Machine-learning estimates, not calculations

We ran ML-estimated r2SCAN+rVV10 on hexagonal Mg(10-11) on top of rhombohedral NaNO$_3$(11-20) (remark: this method failed a lab check: work of separation) and found that its work of separation is 1.31 J/m^2.
We ran ML-estimated r2SCAN+rVV10 on Pbam Ca2SnO4(010) on P-4m2 CdZnTe2(100) [zincblende (110)] and found that its work of separation is 0.59 J/m^2.
We ran ML-estimated r2SCAN+rVV10 on P42/mnm MoO2(100) on Pnna BiNbO4(110) (remark: this method failed a lab check: work of separation) and found that its work of separation is 1.65 J/m^2.
We ran ML-estimated r2SCAN+rVV10 on tetragonal TiH$_2$(101) on top of cubic Sr$_3$SnO(100) and found that its work of separation is 1.13 J/m^2.
We ran ML-estimated r2SCAN+rVV10 on Mn5Si3-type Y$_5$Si$_3$(0001) on top of δ-Ni$_2$Si(101) and found that its work of separation is 2.92 J/m^2.
When R-3c GaF3(01-12) on Pnma PbBr2(001) is calculated with ML-estimated r2SCAN+rVV10, the work of separation is 0.32 J/m^2.
We ran ML-estimated r2SCAN+rVV10 on monoclinic Nb$_2$Se(001) on top of tetragonal Ta$_2$Se(001) and found that its work of separation is 0.7 J/m^2.
We ran ML-estimated r2SCAN+rVV10 on hexagonal NbB$_2$(0001) on top of tetragonal MnAl(001) and found that its work of separation is 5.21 J/m^2.
We ran ML-estimated r2SCAN+rVV10 on cubic CoSi(100) on top of cubic NbO(100) and found that its work of separation is 4.34 J/m^2.
When orthorhombic FeAl$_3$Si$_2$(100) on top of tetragonal WB(001) is calculated with ML-estimated r2SCAN+rVV10, the work of separation is 3.06 J/m^2.
When pyrochlore La$_2$Zr$_2$O$_7$(110) on top of tetragonal Si$_3$Ge(112) [diamond structure (110)] is calculated with ML-estimated r2SCAN+rVV10, the work of separation is 1.26 J/m^2.
When cubic Si(111) on top of cubic BP(110) is calculated with ML-estimated r2SCAN+rVV10, the work of separation is 2.25 J/m^2.